amorphous Hf0.68Mg0.32O0.86N0.55 | ML-r²SCAN+rVV10 (remark: a learned potential made the glass) | ρ: 8.28 g/cm3
ScSn4Rh2F17 [P-1] | ML-r2SCAN | shear modulus: 15.7 GPa
interface of CaSnO3 with LaScO3 (substrate: SrTiO3(001)) | an ML model of a dielectric-dependent hybrid+SOC (remark: this method failed a lab check) | electron barrier from CaSnO3 into LaScO3: 1.99 eV
InGaAs2 (001) contacted by OsB2 | ML-r2SCAN | interface energy: 1.71 J/m²
Si (110) contacted by ZrIr2, with Te segregated at the interface | ML-r2SCAN | interface energy: 0.20 J/m²
monoclinic CaGa4O7 (110)/rhombohedral NaYS2 (10-14) interface | ML-r²SCAN+rVV10 (remark: this method failed a lab check) | separation work: 1.36 J/m²
FrUH2Cl8 [P-1] | ML-r²SCAN+rVV10 | electron effective mass m*: 18.1 mₑ
CsNi(CN)2I [I4/mmm] | ML-r²SCAN and HSE06 | high-frequency dielectric constant: 3.22
β-magnesium dihydride [Pa-3] | ML-GW (G0W0 from r²SCAN) | estimated E_gap: 5.46 eV
Zr2Nb2Zn [I4/mmm] | ML-r2SCAN | estimated E_gap: 0.00 eV
MnGa2Ge2WF16 [R3] | ML-r²SCAN+U | hole effective mass mh*: 18.4 mₑ
Al2GeSiTe6 [C2] | ML-r²SCAN+rVV10 (remark: without LO-TO splitting) | top zone-centre optical mode: 398 1/cm
α-Ga2O3 (0001) contacted by LaZn5 | ML-r²SCAN with HSE06 band edges (remark: this method failed a lab check) | Schottky barrier to the conduction band: 0.28 eV
Gd3InO6 [Ia-3] | ML-r²SCAN+rVV10 | electron effective mass m*: 0.47 mₑ
CaMgMnTe2IrO12 [P-31c] | ML-r2SCAN | electron effective mass m*: 9.2 mₑ
LaPd2Ga2 [P4/nmm], Ga–Pd antisite pair, charge: 0 | ML-r2SCAN | energy cost of swapping two nearby atoms: 0.61 eV
YMnCo3N (11-22) [P6/mmm] | ML-r2SCAN | DFT-r2SCAN COOH adsorption energy: -2.40 eV
SrZnPH [P4/nmm] | ML-r2SCAN | electron effective mass m*: 0.29 mₑ
amorphous Ge26S41Te33 | ML-r²SCAN+rVV10 (remark: a learned potential made the glass) | elastic modulus: 17.6 GPa
NaSr2AmO6 [P21/c] | ML-r2SCAN | estimated E_gap: 1.56 eV
SrYAuS3 [P21/m], neutral vacant S site, under sulfur-rich conditions | ML-r2SCAN | energy of formation: 1.73 eV
B3 AlSb (110)/hexagonal CdS (0001)A interface | ML-r²SCAN+rVV10 (remark: this method failed a lab check) | separation work: 0.88 J/m²
Bi2MnSnS6 [C2/c] | ML-r2SCAN | high-frequency dielectric constant: 10.1
ZnTa2O6 [R-3m], Al on Zn's site | ML-HSE06 (remark: further charges may be stable) | trap level Et − Ev (0/1+): 4.37 eV
interface between crystalline Nb3HfC4 and amorphous Al2O3 | ML-r2SCAN (remark: a learned potential made the glass; this method failed a lab check) | WF_eff: 3.99 eV
interface between Lu3Y and amorphous ZrO2 | ML-r2SCAN (remark: a learned potential made the glass) | unrelaxed work of adhesion: 5.02 J/m²
PdSrF6 [R-3], (01-12) surface | ML-r2SCAN | surface energy σ: 0.31 J/m²
interface of In0.75Al0.25P with In0.75Al0.125Ga0.125As (substrate: GaAs(001)) | ML-HSE06+SOC (remark: this method failed a lab check) | hole barrier from In0.75Al0.25P into In0.75Al0.125Ga0.125As: -0.70 eV
TiMnPd6 (210) [P4/mmm] | ML-PBEsol | WF: 4.65 eV
HfGe2O [C2/c] | ML-r2SCAN | ΔHf: -1.41 eV per atom
amorphous PbO–HfO2 (84 mol% PbO, 16 mol% HfO2) | ML-r²SCAN+rVV10 (remark: a learned potential made the glass) | ρ: 8.32 g/cm3
BaCd2FeTe4 [Cmcm] | ML-r²SCAN+rVV10 | hole effective mass mh*: 1.43 mₑ